Machine-learning estimates, not calculations

Calculations on the Ca_Hf-H_i pair in polar orthorhombic HfO2 with surrogate HSE06 (remark: shallow levels aren't counted) yield a transition level above valence band (+1/-1) of 0.98 eV. With ML-estimated hybrid DFT (HSE06), we obtain for a defect pair of Mo incorporated on the Ga sublattice and an interstitial vanadium atom in monoclinic Ga₂O₃ a pairing energy (positive = bound) for neutral pair from neutral constituents of 0.7 eV. With estimated r2SCAN, we obtain for C(i) [-2] in SiO2 (P3221) (α-quartz) a migration barrier of 1.98 eV. With ML-estimated HSE06, we obtain for a complex of C at a B site and Fe in place of one B atom in cubic BN a binding energy (positive if they attract) (between neutral defects) of 2.54 eV. With estimated HSE06, we obtain for a nearest-neighbor pair of magnesium on the gallium site and aluminum in place of one gallium atom in zinc-blende GaAs (F-43m) a binding energy of the complex formed via Al_Ga(0) + Mg_Ga(-1) → Al_Ga–Mg_Ga(-1) of -0.01 eV. Calculations on the Ba_Ga substitutional defect as a nearest neighbour of an extra N atom between lattice sites in wurtzite GaN with ML-HSE06 (remark: shallow levels aren't counted) yield a (+1/0) level measured from the valence band maximum of 1.26 eV. Calculations on a complex of a S_C substitution and a Cl atom at an interstitial site in C (Fd-3m) with surrogate HSE06 yield an energy released by the reaction S_C(+1) + Cl_i(+1) → S_C–Cl_i(+2) of -0.05 eV. With ML-predicted HSE06, we obtain for Al on Y's site next to Fe on Y's site in cubic Y2O3 (Ia-3) (remark: shallow levels aren't counted) a transition level for -1/-2 relative to the VBM of 5.32 eV. Calculations on a complex of Ge at a Zr site and a N_i interstitial in monoclinic ZrO2 with ML-estimated HSE06 yield a binding energy (positive if they attract) (Ge_Zr(0) + N_i(+2) → Ge_Zr–N_i(+2)) of 0.99 eV. Calculations on the first-neighbour pair formed by a single W vacancy and Sr substituting for W in bulk 2H-WS2 with surrogate HSE06 yield a Fermi-level-dependent binding energy at the conduction band's bottom of 0.35 eV. Calculations on the Nb_Zn-O_i pair in wurtzite ZnO with ML-estimated HSE06 (remark: shallow levels aren't counted) yield a thermodynamic charge transition level (+3/+2) from the valence band of 1.45 eV. With estimated HSE06, we obtain for Se replacing an O atom next to an extra, interstitial F atom in bixbyite In2O3 a binding energy at E_F = mid-gap of 1.29 eV. With surrogate HSE06, we obtain for the Zr_Zn-V_Zn pair [-2] in zinc-blende ZnTe a migration enthalpy of 1.57 eV. Calculations on a complex of Si substituting for P and As substituting for P at nearest-neighbour separation in zinc-blende InP with ML-predicted HSE06 (remark: shallow levels aren't counted) yield a transition level above valence band (+1/-1) of 0.07 eV. Calculations on interstitially diffusing Cl in the -1 charge state in silicon with ML-HSE06 yield a migration barrier of 1.29 eV. Calculations on the nearest-neighbour pair of a single Zr atom replacing Ga and a vacancy on the As sublattice in CuAu-type InGaAs2 (an ordered alloy) with ML-predicted HSE06 (remark: shallow levels aren't counted) yield a transition level below conduction band (+2/+1) of 0.23 eV. Calculations on the nearest-neighbour configuration of Mn on the Ce sublattice and Mg occupying one Ce site in ceria (CeO2) (Fm-3m) with estimated HSE06 (remark: shallow levels aren't counted) yield a transition level below conduction band (-3/-4) of 0.76 eV. With ML-estimated HSE06, we obtain for a Hf atom occupying a Zn site next to an extra, interstitial Cl atom in zinc-blende ZnS an energy released by the reaction Hf_Zn(+2) + Cl_i(+1) → Hf_Zn–Cl_i(+3) of -0.52 eV. Calculations on the 1NN complex of C at an interstitial site with the Cd-on-Zn substitution in sphalerite ZnSe with surrogate HSE06 yield a fixed-charge binding energy for Cd_Zn(0) + C_i(0) → Cd_Zn–C_i(0) of 0.27 eV. Calculations on I interstitial, q = -1 in anatase TiO2 with ML-predicted HSE06 yield a migration barrier of 0.92 eV. Calculations on a nearest-neighbor pair of a N_Si substitution and B in place of one C atom in 4H-SiC with ML-estimated HSE06 yield a neutral complex dissociation energy of 3.42 eV. With ML-predicted HSE06, we obtain for Hf replacing an Al atom next to a C atom at an interstitial site in α-Al2O3 (remark: shallow levels aren't counted) a 0/-1 level, VBM-referenced of 4.83 eV. With ML-estimated HSE06, we obtain for interstitial Cu and interstitial Mn side by side in bulk 2H-WSe2 (remark: shallow levels aren't counted) a transition level above valence band (+2/+1) of 0.88 eV. With ML-estimated HSE06, we obtain for a complex of boron replacing a tin atom and substitutional fluorine on the oxygen sublattice in α-SnO (P4/nmm) a binding energy (positive if they attract) (B_Sn(+1) + F_O(+1) → B_Sn–F_O(+2)) of 0.24 eV. With ML-predicted HSE06, we obtain for the Sc-on-Cu substitution paired with one W atom in place of a host Cu atom at nearest-neighbour distance in cuprite Cu2O a fixed-charge binding energy for Sc_Cu(+1) + W_Cu(0) → Sc_Cu–W_Cu(+1) of 0.53 eV. With ML-predicted HSE06, we obtain for a nearest-neighbor pair of a K interstitial and Si substituting for Al in zinc-blende AlAs a pair binding energy (Si_Al(+1) + K_i(+1) → Si_Al–K_i(+2)) of -0.34 eV. With surrogate HSE06, we obtain for the W-on-La substitution directly beside a single K atom replacing La in hexagonal La2O3 an association energy for K_La(0) + W_La(+3) → K_La–W_La(+3) of 0.53 eV. Calculations on a complex of substitutional Sn on the B sublattice and Sr substituting for B in zinc-blende BAs with ML-HSE06 yield a binding energy (positive if they attract) (Sn_B(+1) + Sr_B(+1) → Sn_B–Sr_B(+2)) of -0.08 eV. With surrogate HSE06, we obtain for Sr on the Ge site paired with a Ge vacancy carrying total charge -2 in germanium a kinetic barrier to long-range diffusion of 2.27 eV. Calculations on a vacancy on the N site paired with a Ni interstitial in wurtzite AlN with ML-estimated HSE06 yield a charge-neutral pair binding energy of 1.63 eV. With estimated HSE06, we obtain for interstitial Na beside B replacing a Si atom in β-Si3N4 (P63/m) (remark: shallow levels aren't counted) a position of the 0/-2 level above the VBM of 5.39 eV. Calculations on Pd_N–V_N pair in rock-salt TiN with ML-r2SCAN yield a migration barrier of 3.37 eV.